Estimated by a model fitted to DFT

We ran estimated HSE06 on the Pt-O pair (Pt_C–O_C) in diamond (C) (remark: shallow levels aren't counted) and found that its double donor level (2+/+) above Ev is 0.3 eV.
When Cd on Sc's site next to Ge on Sc's site in cubic Sc2O3 (space group Ia-3) is calculated with ML-HSE06 (remark: shallow levels aren't counted), the double donor level (2+/+) above Ev is 0.51 eV.
When Mg on Al's site next to Mo on Al's site in wurtzite AlN (space group P63mc) is calculated with ML-HSE06 (remark: shallow levels aren't counted), the acceptor level (0/-) above Ev is 3.87 eV.
When the Cl-Si pair (Clᵢ–Si_S) in zinc-blende ZnS is calculated with surrogate HSE06 (remark: shallow levels aren't counted), the donor level (+/0) above Ev is 1.22 eV.
We ran surrogate HSE06 on the Co-Be pair (Coᵢ–Beᵢ) in hexagonal BN (remark: shallow levels aren't counted) and found that its donor level (+/0) above Ev is 4.6 eV.
When the H-Co pair (Hᵢ–Coᵢ) in baddeleyite-type HfO₂ is calculated with ML-predicted HSE06 (remark: shallow levels aren't counted), the acceptor level (0/-) above Ev is 4.49 eV.
When the Cl-Si pair (Clᵢ–Si_Zr) in m-ZrO₂ is calculated with ML-estimated HSE06 (remark: shallow levels aren't counted), the triple donor level (3+/2+) above Ev is 0.42 eV.
We ran ML-predicted HSE06 on Ti on Ce's site next to a vacancy of O in ceria (CeO2) (space group Fm-3m) (remark: shallow levels aren't counted) and found that its triple donor level (3+/2+) above Ev is 0.55 eV.
When the Cr-F pair (Crᵢ–F_O) in rutile GeO₂ is calculated with ML-predicted HSE06 (remark: shallow levels aren't counted), the double donor level (2+/+) above Ev is 2.73 eV.
We ran ML-estimated HSE06 on the La-Be pair (La_Zr–Be_Hf) in ordered Hf₀.₅Zr₀.₅O₂ (space group Pc) (an ordered alloy) (remark: shallow levels aren't counted) and found that its donor level (+/0) above Ev is 0.79 eV.
We ran ML-estimated HSE06 on interstitial Cr next to interstitial O in β-Ga2O3 (space group C2/m) (remark: shallow levels aren't counted) and found that its triple donor level (3+/2+) above Ev is 1.03 eV.
We ran ML-estimated HSE06 on the Be-As pair (Be_Si–As_Si) in low quartz (SiO₂) (remark: shallow levels aren't counted) and found that its donor level (+/0) above Ev is 1.06 eV.
When Nb on Al's site next to Ti on Al's site in α-Al2O3 (space group R-3c) is calculated with ML-estimated HSE06 (remark: shallow levels aren't counted), the double acceptor level (-/2-) above Ev is 7.39 eV.
When Cl on C's site next to Sb on Si's site in 4H-SiC (space group P63mc) is calculated with ML-predicted HSE06 (remark: shallow levels aren't counted), the acceptor level (0/-) above Ev is 3.07 eV.
We ran ML-predicted HSE06 on the Mo-As pair (Mo_W–As_W) in 2H-WSe₂ (space group P6₃/mmc) (remark: shallow levels aren't counted) and found that its acceptor level (0/-) above Ev is 0.31 eV.
We ran estimated HSE06 on an interstitial vanadium atom neighboring a Ga vacancy in GaAs (remark: shallow levels aren't counted) and found that its donor level (+/0) above Ev is 0.15 eV.
When Be on In's site next to Fe on In's site in bixbyite In2O3 (space group Ia-3) is calculated with ML-predicted HSE06 (remark: shallow levels aren't counted), the acceptor level (0/-) above Ev is 1.4 eV.
We ran ML-HSE06 on the Mn-F pair (Mnᵢ–F_S) in 2H-MoS₂ (space group P6₃/mmc) (remark: shallow levels aren't counted) and found that its double donor level (2+/+) above Ev is 0.34 eV.
When S on P's site next to interstitial Cr in zinc-blende InP (space group F-43m) is calculated with ML-estimated HSE06 (remark: shallow levels aren't counted), the triple donor level (3+/2+) above Ev is 0 eV.
When the Mn-In pair (Mnᵢ–In_Si) in Si is calculated with ML-predicted HSE06 (remark: shallow levels aren't counted), the donor level (+/0) above Ev is 0.84 eV.
We ran estimated HSE06 on the Ti-Te pair (Ti_Be–Te_O) in bromellite (BeO) (remark: shallow levels aren't counted) and found that its transition level (0/2-) above Ev is 8.35 eV.
We ran surrogate HSE06 on Ta on Ga's site next to a vacancy of N in wurtzite GaN (space group P63mc) (remark: shallow levels aren't counted) and found that its donor level (+/0) above Ev is 2.43 eV.
When the O-H pair (Oᵢ–Hᵢ) in ZnTe is calculated with ML-estimated HSE06 (remark: shallow levels aren't counted), the transition level (+/-) above Ev is 1.22 eV.
When C on Al's site next to Hf on Al's site in rhombohedral LaAlO3 (space group R-3c) is calculated with surrogate HSE06 (remark: shallow levels aren't counted), the triple donor level (3+/2+) above Ev is 0.35 eV.
When Al on Si's site next to Re on Si's site in beta-Si3N4 (space group P63/m) is calculated with estimated HSE06 (remark: shallow levels aren't counted), the triple acceptor level (2-/3-) above Ev is 5.67 eV.